Machine-learning estimates, not calculations

Crystal & Theory & Remark & Result \\
\hline
Pm-3m LaSn3(111) on Pmmm KAuO2(001) & ML-r²SCAN+rVV10 & this method failed a lab check: work of separation & work of separation per unit area 0.27 J/m² \\
ε-Ni$_{3}$N(11-21)/tetragonal Nb$_{21}$S$_{8}$(110) stack & ML-r²SCAN+rVV10 & - & work of separation per unit area 4.47 J/m² \\
interface between Ba(110) and WSi$_{2}$(101) & ML-r²SCAN+rVV10 & this method has passed no lab check, and failed one on pairs that react & interface separation energy 2.11 J/m² \\
C49 ZrSi$_{2}$(001)/rhombohedral Sb(0001) stack & ML-r²SCAN+rVV10 & - & work of separation per unit area 0.78 J/m² \\
I-42d ZnGeP2(110) on Fd-3m Ca2Ta2O7(110) & ML-r²SCAN+rVV10 & - & work of separation per unit area 0.8 J/m² \\
hexagonal NbN(10-10)/palmierite-type Sr$_{3}$V$_{2}$O$_{8}$(0001) stack & ML-r²SCAN+rVV10 & this method failed a lab check: work of separation & work of separation per unit area 0.55 J/m² \\
cubic VN(100)/tetragonal CuAu(001) stack & ML-r²SCAN+rVV10 & - & work of separation per unit area 2.75 J/m² \\
P63/mmc Mg(10-11) on P42/mnm TaO2(100) & ML-r²SCAN+rVV10 & - & work of separation per unit area 1.2 J/m² \\
tetragonal MoO$_{2}$(101)/CaCu5-type ThIr$_{5}$(10-10) stack & ML-r²SCAN+rVV10 & - & work of separation per unit area 2.88 J/m² \\
hexagonal CuScO$_{2}$(11-20)/rhombohedral ZnSnO$_{3}$(11-20) stack & ML-r²SCAN+rVV10 & - & work of separation per unit area 1.55 J/m² \\
cubic TaN(100)/cubic LaPt$_{2}$(110) stack & ML-r²SCAN+rVV10 & - & work of separation per unit area 2.2 J/m² \\
Fm-3m Ag(100) on Pnma TlF3(010) & ML-r²SCAN+rVV10 & this method failed a lab check: work of separation & work of separation per unit area 1.6 J/m² \\
cubic MgSe$_{2}$(110)/monoclinic Cu$_{2}$GeS$_{3}$(010) stack & ML-r²SCAN+rVV10 & - & work of separation per unit area 0.62 J/m² \\
P-6m2 NbN(10-10) on P-3m1 BaMg2Bi2(0001) & ML-r²SCAN+rVV10 & this method failed a lab check: work of separation & work of separation per unit area 1.01 J/m² \\
C2/m MgV2O6(001) on P-3m1 BaMg2Sb2(0001) & ML-r²SCAN+rVV10 & - & work of separation per unit area 0.53 J/m² \\
cubic TaC(100)/B1 HoAs(100) stack & ML-r²SCAN+rVV10 & - & work of separation per unit area 1.17 J/m² \\
cubic AlAs(100)/tetragonal Ca$_{2}$ZnN$_{2}$(001) stack & ML-r²SCAN+rVV10 & - & work of separation per unit area 1.51 J/m² \\
tetragonal TiAlN$_{2}$(001) [rock salt (100)]/cubic PtSn$_{2}$(111) stack & ML-r²SCAN+rVV10 & - & work of separation per unit area 1.42 J/m² \\
P4/mmm NbRu(111) on P-62m Pt2Ge(10-11) & ML-r²SCAN+rVV10 & - & work of separation per unit area 4.29 J/m² \\
rhombohedral AlF$_{3}$(01-12)/scheelite ZrGeO$_{4}$(001) stack & ML-r²SCAN+rVV10 & - & work of separation per unit area 1.41 J/m² \\
cubic HoTl(100)/B32 LiGa(111) stack & ML-r²SCAN+rVV10 & - & work of separation per unit area 1.75 J/m² \\
ferroelectric orthorhombic HfO$_{2}$(110)/sillenite-type Bi$_{12}$SiO$_{20}$(110) stack & ML-r²SCAN+rVV10 & - & work of separation per unit area 1.78 J/m² \\
interface between Pt$_{3}$Sn(111) and LiTaO$_{3}$(10−10) & ML-r²SCAN+rVV10 & this method failed a lab check: a work of adhesion's change between two substrates & interface separation energy 1 J/m² \\
monoclinic Cu$_{2}$GeSe$_{3}$(010)/cubic ZnSe(110) stack & ML-r²SCAN+rVV10 & - & work of separation per unit area 1.08 J/m² \\
P4132 Nb3Al2C(100) on P63/mmc Lu(10-10) & ML-r²SCAN+rVV10 & - & work of separation per unit area 3.51 J/m² \\
F-43m ZnS(111)B on P-3m1 HfSe2(0001) & ML-r²SCAN+rVV10 & - & work of separation per unit area 0.33 J/m² \\
rhombohedral Bi(0001)/cubic ScSe(100) stack & ML-r²SCAN+rVV10 & - & work of separation per unit area 0.6 J/m² \\
cubic BaMoO$_{3}$(110)/full-Heusler Co$_{2}$FeAl(110) stack & ML-r²SCAN+rVV10 & - & work of separation per unit area 1.9 J/m² \\
B2 HoHg(111)/body-centered cubic Nb(110) stack & ML-r²SCAN+rVV10 & - & work of separation per unit area 2.84 J/m² \\
monoclinic Co$_{2}$Al$_{9}$(101)/cubic NiMnSb(111) stack & ML-r²SCAN+rVV10 & - & work of separation per unit area 3.02 J/m² \\
full-Heusler Co$_{2}$MnAl(100)/cubic ScS(100) stack & ML-r²SCAN+rVV10 & - & work of separation per unit area 2.2 J/m² \\
P6/mmm TiB2(10-12) on Pbcn FeAl3Si2(100) & ML-r²SCAN+rVV10 & - & work of separation per unit area 3.36 J/m² \\